Machine-learning estimates, not calculations

Compound; Method; Remark; Result
I-42d AgGaS2(101) on R-3m ScAlCO(10-11); surrogate r²SCAN+rVV10; -; interface separation energy 1.62 J/m2
polar orthorhombic hafnia-structured ZrO2(210) covered by Li(110); surrogate r²SCAN+rVV10; this method failed a lab check: a work of adhesion's change between two substrates; work of interfacial separation per unit area 1.5 J/m2
P21/m ZrSe3(001) on R-3m KPrO2(10-14); surrogate r²SCAN+rVV10; -; interface separation energy 0.58 J/m2
film of CoSi2(110) on SrTiO3(110); surrogate r²SCAN+rVV10; this method failed a lab check: work of separation; interface separation energy 1.81 J/m2